Surrogate-model predictions

[estimated HSE06] α-Al2O3, Si replacing an Al atom beside Na substituting for Al: energy released by the reaction Na_Al(-2) + Si_Al(+1) → Na_Al–Si_Al(-1) = 1.12 eV
[surrogate HSE06] monoclinic ZrO2, complex of S substituting for O and W in place of one Zr atom: binding energy (positive if they attract) (Fermi level at the host's own trapped hole's level) = -1.89 eV
[ML-HSE06] zircon-type HfSiO4, complex of phosphorus in place of one hafnium atom and yttrium at a hafnium site (remark: shallow levels aren't counted): ε(-2/-4) referenced to the valence band edge = 6.19 eV
[estimated HSE06] bulk 2H-WSe2, K interstitial and one O atom in place of a host Se atom side by side: binding energy (positive if they attract) (between neutral defects) = 0.11 eV
[ML-HSE06] cubic BAs, first-neighbour pair formed by In occupying one B site and the In_B substitutional defect: binding energy (Fermi level at the conduction band's bottom) = -0.28 eV
[ML-estimated HSE06] monoclinic HfO2, substitutional P on the O sublattice beside F on the O site (remark: shallow levels aren't counted): +4/+2 level, VBM-referenced = 2.13 eV
[estimated HSE06] 3C-SiC, Pt-on-Si substitution and the H interstitial on neighbouring sites: pair binding energy at total charge +1 = 1 eV
[ML-estimated HSE06] α-quartz SiO2, N at an interstitial site directly beside substitutional Cd on the Si site (remark: shallow levels aren't counted): +2/+1 ionization level above the VBM = 0.43 eV
[ML-estimated HSE06] crystalline InGaZnO4, with Ga and Zn ordered in rows, Mn_i defect with Sc substituting for Zn as its nearest neighbour: fixed-charge binding energy (q = +4) = -1.09 eV
[ML-HSE06] zinc-blende GaSb (F-43m), Zn on Ga's site next to interstitial K: binding energy (positive if they attract) (Fermi level at the conduction band's bottom) = 0.33 eV
[ML-predicted HSE06] rock-salt MgO, complex of the La_Mg substitutional defect and interstitial Cu at nearest-neighbour separation: complex binding energy with E_F at the valence band's top = -1.18 eV
[ML-predicted HSE06] zinc-blende InP, nearest-neighbor pair of a H atom at an interstitial site and a Nb_In substitution: binding energy (Fermi level at mid-gap) = 0.26 eV
[ML-estimated r2SCAN] fcc Cu, Na on Cu moving with a neighbouring V_Cu: migration barrier = 1.03 eV
[surrogate HSE06] hexagonal BN, B at a site normally held by N immediately neighbouring the Cl-on-N substitution: energy lowering upon pairing, B_N(-1) + Cl_N(+1) → B_N–Cl_N(0) = 3.04 eV
[surrogate r2SCAN] Y2O3, +3 state of B on interstitial sites, bixbyite: long-range migration barrier = 2 eV
[surrogate HSE06] rutile TiO2, Ga_Ti-C_i pair: complex binding energy, Ga_Ti(-1) + C_i(0) → Ga_Ti–C_i(-1) = 0.32 eV